Surrogate-model predictions

crystal  symmetry  system  functional  result
ZnTe  -  Sr_Zn–V_Zn complex, q = -2, zinc-blende  ML-predicted r2SCAN  activation energy for migration 1.68 eV
C  Fd-3m  Zn on interstitial sites carrying total charge +2, diamond-cubic  ML-estimated HSE06  long-range migration barrier 1.27 eV
Ge  Fd-3m  vacancy-mediated W diffusion, diamond-cubic, on Ge's site, paired with a vacancy of Ge, charge -2  ML-estimated r2SCAN  hopping barrier for long-range diffusion 1.59 eV
bixbyite In2O3  -  interstitial As carrying total charge +1  surrogate r2SCAN  rate-limiting migration barrier 1.44 eV
SiC  F-43m  interstitial tin diffusion, 3C, charge +1  ML-predicted r2SCAN  activation energy for migration 3.18 eV
MgO  -  -2 state of interstitial S, rock-salt  ML-estimated r2SCAN  migration barrier 1.7 eV
rhombohedral LiTaO3  -  Fe_i [+2]  estimated r2SCAN  migration barrier 1.75 eV
Al2O3  -  Cr atom at an interstitial site in charge state +2, corundum  estimated r2SCAN  activation energy for migration 3.79 eV
BAs  F-43m  Sb atom at an interstitial site carrying total charge -1, zinc-blende  ML-r2SCAN  activation energy for migration 1.64 eV
zinc-blende ZnS  -  Al(i) in charge state -1  surrogate r2SCAN  migration barrier 1.02 eV
CdTe  F-43m  migration of interstitial sulfur, zinc-blende, charge 0  ML-estimated HSE06  migration barrier 0.66 eV
Si2N2O  -  Ta_i, q = 0, orthorhombic  ML-estimated r2SCAN  hopping barrier for long-range diffusion 0.89 eV
wurtzite BeO  -  mobile interstitial In, q = +3  ML-estimated HSE06  migration barrier 1.8 eV
monoclinic InGaZnO$_{4}$  No. 10  interstitial vanadium diffusion, ordered crystalline, +2 charge state  estimated DFT-r2SCAN  migration barrier 1.16 eV
CaF2  -  interstitial N [+3], fluorite-type  surrogate r2SCAN  migration barrier 0.92 eV
InGaAs2  P-4m2  interstitial tungsten diffusion, ordered zinc-blende, charge +4  ML-estimated r2SCAN  migration enthalpy 1.45 eV
orthorhombic YF3  -  S atom at an interstitial site in the -2 charge state  ML-estimated r2SCAN  migration energy 1.11 eV
ZrO2  P42/nmc  diffusing Zn interstitials [+2], tetragonal  ML-predicted r2SCAN  hopping barrier for long-range diffusion 1.68 eV
SrTiO3  -  diffusing F interstitials in charge state -1, tetragonal  ML-r2SCAN  migration energy 1.02 eV
SiGe  -  Co_int, q = 0, ordered zinc-blende  ML-r2SCAN  migration energy 0.42 eV
C54 TiSi2  -  Mo_Si–V_Si complex  ML-estimated r2SCAN  migration energy 1.92 eV
wurtzite GaN  -  0 state of Sn(i)  ML-HSE06  migration barrier 1.3 eV